Cs2Y2Se3S (P3m1); ML-r2SCAN+rVV10; ΔE<sub>f</sub>: -2.1 eV per atom
Al<sub>2</sub>Mo<sub>3</sub>Se<sub>8</sub>S<sub>12</sub> (#1); ML-r2SCAN+rVV10; ΔE<sub>f</sub>: -0.6 eV per atom
Ba2IrIn8 (P42nm); ML-DFT-r2SCAN; ΔE<sub>f</sub>: -0.4 eV per atom
Cs<sub>3</sub>GeSe<sub>3</sub> (#15); ML-DFT-r2SCAN; ΔE<sub>f</sub>: -1.2 eV per atom
Y<sub>3</sub>PdAl<sub>5</sub> (#189); ML-DFT-r2SCAN; ΔE<sub>f</sub>: -0.7 eV per atom
Cu<sub>2</sub>HfIr (#225); ML-DFT-r2SCAN; ΔE<sub>f</sub>: -0.4 eV per atom
Ga3B2 (P2/m); ML-DFT-r2SCAN; ΔE<sub>f</sub>: 0.1 eV per atom
MgMnCoIr (#216); ML-DFT-r2SCAN; ΔE<sub>f</sub>: -0.2 eV per atom
Sr<sub>2</sub>Zn<sub>3</sub>Te<sub>4</sub>Si (#115); ML-DFT-r2SCAN; ΔE<sub>f</sub>: -0.8 eV per atom
YZr4VPtAu (P4/nmm); ML-MS2; ΔE<sub>f</sub>: -0.4 eV per atom
Sr<sub>2</sub>NiIrO<sub>6</sub> (#12); ML-r2SCAN+U; ΔE<sub>f</sub>: -2.0 eV per atom
Ir3Pt2P2 (Pmmn); ML-r2SCAN+rVV10; ΔE<sub>f</sub>: -0.4 eV per atom
Fr<sub>3</sub>KIr<sub>2</sub>BiSb<sub>3</sub> (#57); ML-r2SCAN+rVV10; ΔE<sub>f</sub>: -0.4 eV per atom
Ta<sub>2</sub>SO<sub>7</sub> (#4); ML-r2SCAN+rVV10; ΔE<sub>f</sub>: -2.5 eV per atom
YTa<sub>3</sub>N<sub>6</sub> (#11); ML-r2SCAN+rVV10; ΔE<sub>f</sub>: -1.5 eV per atom
Mg3Nb4V12ZnB4 (P4/mcc); ML-DFT-r2SCAN; ΔE<sub>f</sub>: -0.2 eV per atom